Estimated by a model fitted to DFT

ML-estimated HSE06 predicts that the 1NN complex of a single Ga interstitial with one Mo atom in place of a host Ga atom in monoclinic Ga2O3 has a binding energy (positive if they attract) (Fermi level at mid-gap) of -0.44 eV.
ML-predicted HSE06 gives Sn substituting for Ga paired with an extra, interstitial Be atom in wurtzite GaN a binding energy in the neutral charge state of 0.06 eV.
surrogate HSE06 gives a complex of the Ga vacancy and an extra, interstitial Na atom in zinc-blende GaAs in F-43m a binding energy (positive if they attract) (Fermi level at the conduction band's bottom) of 1.54 eV.
estimated r2SCAN gives migration of interstitial molybdenum in GeO2 in P3121 (α-quartz, charge +1) a migration energy of 0.77 eV.
estimated r2SCAN predicts that Au migration by the vacancy mechanism in Ge in Fd-3m (diamond-cubic, on Ge's site, paired with a vacancy of Ge, charge +1) has an activation energy for migration of 0.97 eV.
ML-HSE06 predicts that a complex of Be substituting for In and Ti at a site normally held by In at nearest-neighbour separation in InGaZnO4 in P2/m (an ordered alloy) has a pair binding energy for a Fermi level at mid-gap of 0.45 eV.
ML-estimated HSE06 gives Ta substituting for Zr next to a C atom at an interstitial site in Hf0.5Zr0.5O2 in hafnia's polar orthorhombic form, with Hf and Zr in alternate (001) planes a Fermi-level-dependent binding energy at mid-gap of -0.18 eV.
ML-estimated r2SCAN predicts that interstitial Cr diffusion in ZrO2 in P21/c (monoclinic, charge +4) has a migration barrier of 2.15 eV.
ML-HSE06 gives the first-neighbour pair formed by one Nb atom in place of a host In atom and substitutional Zn on the In site in bixbyite In2O3 a charge-neutral pair binding energy of 2.79 eV.
surrogate HSE06 predicts that In on Al's site next to La on Al's site in α-Al2O3 in R-3c has a binding energy (positive if they attract) (In_Al(-2) + La_Al(0) → In_Al–La_Al(-2)) of 0.55 eV.
ML-estimated HSE06 predicts that a vacant O site adjacent to the Re_Hf substitutional defect in HfO2 in Pca21 has a fixed-charge binding energy (q = -2) of 1.4 eV.
ML-r2SCAN predicts that migration of interstitial molybdenum in ZnSe in F-43m (zinc-blende, charge +1) has an energy barrier for diffusion (excluding formation) of 0.89 eV.
ML-predicted DFT-HSE06 predicts that P substituting for Te next to the vanadium interstitial in zinc blende cadmium telluride in F-43m, no. 216 has a pairing energy for neutral pair from neutral constituents (isolated defects minus complex) of 2.15 eV.
surrogate HSE06 predicts that Li at a site normally held by C next to Si occupying one C site in diamond has a reaction energy gain for Li_C(0) + Si_C(0) → Li_C–Si_C(0) of 2 eV.
surrogate HSE06 predicts that the C_B-Mg_B pair in cubic BN has a binding energy for C_B(+1) + Mg_B(-1) → C_B–Mg_B(0) of 1.15 eV.
estimated HSE06 gives a Ti atom occupying a Sn site paired with interstitial N in rutile SnO2 in P42/mnm a binding energy (positive if they attract) (between neutral defects) of 0.55 eV.